NbFeSe4 homobilayer | ML-r2SCAN+rVV10 (remark: this method failed a lab check) | work of separation: 0.36 J/m²